Rough figures, taken from calculations and perturbed at random

## c-BN, C_B-H_i pair
approximate HSE06 results
Fermi-level-dependent binding energy at the valence band's top: -0.99 eV

## ZnTe (space group F-43m), substitutional Si on the Zn sublattice diffusing with a Zn vacancy with charge 0, zinc-blende
approximate r2SCAN results
rate-limiting migration barrier (in all three dimensions): 1.52 eV

## hafnon (HfSiO4), P on Si's site next to Si on Hf's site
approximate HSE06 results
pair binding energy for a Fermi level at mid-gap: 0.37 eV

## cubic GaSb, gallium in place of one antimony atom next to an extra, interstitial hydrogen atom
approximate HSE06 results
binding energy (Fermi level at mid-gap): 1.52 eV

## fluorite CaF2, Ge_i in charge state 0
approximate HSE06 results
diffusion barrier (in all three dimensions): 0.78 eV

## silicon, Sb on the Si sublattice immediately neighbouring Te at a site normally held by Si
approximate HSE06 results
transition level above valence band (+1/0): 1.22 eV

## monoclinic HfO2, nearest-neighbour configuration of the F_O substitutional defect and the V_Hf defect
approximate HSE06 results
remark: the host may rearrange around F_O–v_Hf(+2); a lower state of F_O–v_Hf(+2) may be missing; the host may rearrange around F_O–v_Hf(+1)
ε(+2/+1) above the valence band maximum: 0.83 eV

## hexagonal La2O3, Zr on La's site next to a vacancy of O
approximate HSE06 results
ε(+2/+1) − E_V: 4.11 eV

## β-Ga2O3, mobile interstitial F carrying total charge +1
approximate r2SCAN results
remark: The lowest form's or the saddle's largest moves, in the smaller cell and then in HSE06, add up to over 0.8 Å, so HSE06's value is less sure; At the highest saddle the closed shell isn't the lowest electronic state
migration energy (along [0 1 0]): 0.92 eV

## quartz-type GeO2, H_i interstitial beside the O vacancy
approximate HSE06 results
binding energy for v_O(0) + H_i(+1) → v_O–H_i(+1): 0.14 eV

## wurtzite GaN, nearest-neighbor pair of a V_Ga vacancy and Mg in place of one Ga atom
approximate HSE06 results
remark: Mg_Ga–v_Ga(+2) can rearrange into a lower defect; the host may rearrange around Mg_Ga–v_Ga(+2); Mg_Ga–v_Ga can rearrange into a lower defect
binding energy for Mg_Ga(0) + v_Ga(+1) + h⁺ → Mg_Ga–v_Ga(+2): 1.95 eV

## InGaZnO4 (space group P2/m), complex of the N-on-O substitution and the Mg_Zn substitutional defect at nearest-neighbour separation, an ordered alloy
approximate HSE06 results
remark: Mg_Zn–N_O(+5) has rearranged away from the named sites; Mg_Zn–N_O(+5) may not be converged; Mg_Zn–N_O(+4) has rearranged away from the named sites; Mg_Zn–N_O(+4) may not be converged
ε(+5/+4) − E_V: 0.07 eV

## monoclinic ZrO2 (space group P21/c), first-neighbour pair formed by Nb at a site normally held by Zr and a single Mg atom replacing Zr
approximate HSE06 results
binding energy (positive if they attract) (between neutral defects): 2.78 eV

## 2H-MoS2 (space group P63/mmc), Re on Mo's site next to Se on S's site
approximate HSE06 results
remark: the donor level of Re_Mo is probably too deep
binding energy (positive if they attract) (Re_Mo(+1) + Se_S(0) → Re_Mo–Se_S(+1)): -0.03 eV

## Cu2O (space group Pn-3m), migration of interstitial fluorine, cuprite, charge -1
approximate HSE06 results
remark: The lowest form's or the saddle's largest moves, in the smaller cell and then in HSE06, add up to over 0.8 Å, so HSE06's value is less sure
hopping barrier for long-range diffusion (in all three dimensions): 0.45 eV

## alpha-Al2O3 (space group R-3c), complex of Ca occupying one Al site and N at a site normally held by O at nearest-neighbour separation
approximate HSE06 results
E(-1/-2) − E_VBM: 4.44 eV